Estimated by a model fitted to DFT

- hafnium oxide (HfO2) in Pca2_1, Ti(Hf)-Na(Hf): surrogate HSE06 binding energy (positive if they attract) (Na_Hf(-3) + Ti_Hf(0) → Na_Hf–Ti_Hf(-3)) 0.4 eV
- bixbyite scandium oxide, As–vacancy pair moving on the Sc sublattice, -1 charge state: ML-predicted r2SCAN migration barrier 2.52 eV
- gallium arsenide (GaAs), Cl(i)-Zn(Ga): ML-HSE06 binding energy (positive if they attract) (Zn_Ga(-1) + Cl_i(0) → Zn_Ga–Cl_i(-1)) 0.26 eV
- zinc blende silicon carbide, Ni(C)-Cl(C): estimated HSE06 binding energy (positive if they attract) (Cl_C(+1) + Ni_C(-1) → Cl_C–Ni_C(0)) 1.78 eV
- magnesium oxide (MgO), v(O)-I(O): surrogate HSE06 binding energy (positive if they attract) (I_O(+1) + v_O(+2) → I_O–v_O(+3)) 0.25 eV
- gallium nitride (GaN), P(N)-Cl(N): ML-HSE06 binding energy (positive if they attract) (Cl_N(0) + P_N(0) → Cl_N–P_N(0)) 0.1 eV
- β-gallium oxide, Zn–vacancy pair moving on the Ga sublattice, -3 charge state: ML-r2SCAN migration barrier 2.09 eV
- α-quartz silica in P3_221, K(i)-Ca(Si): ML-estimated HSE06 binding energy (positive if they attract) (Fermi level at the conduction band's bottom) 0.27 eV
- monoclinic zirconia, Co(i)-C(i): estimated HSE06 (remark: shallow levels aren't counted) transition level above valence band (-2/-3) 5.03 eV
- wurtzite AlN in P63mc, Mn on Al's site next to O on N's site: ML-estimated HSE06 binding energy (positive if they attract) (Mn_Al(0) + O_N(+1) → Mn_Al–O_N(+1)) 0.35 eV
- IGZO (InGaZnO4) in P2/m, Na(Zn)-Al(Ga), chemically ordered alloy: surrogate HSE06 (remark: shallow levels aren't counted) transition level above valence band (+1/0) 0.15 eV
- theta-alumina, Ni(i)-Cl(O): estimated HSE06 binding energy (positive if they attract) (Fermi level at the valence band's top) -1.19 eV
- rutile tin dioxide, As(Sn)-Al(Sn): ML-HSE06 binding energy (positive if they attract) (Al_Sn(+1) + As_Sn(+1) → Al_Sn–As_Sn(+2)) 0.04 eV
- c-indium oxide, Sr(In)-Sn(In): estimated HSE06 (remark: shallow levels aren't counted) transition level above valence band (+1/0) 0.37 eV
- zinc oxide (ZnO), B–vacancy pair moving on the Zn sublattice, -1 charge state: surrogate r2SCAN migration barrier 2.02 eV
- zircon-type ZrSiO4, v(Si)-La(Si): surrogate HSE06 (remark: shallow levels aren't counted) transition level below conduction band (+1/0) 5.2 eV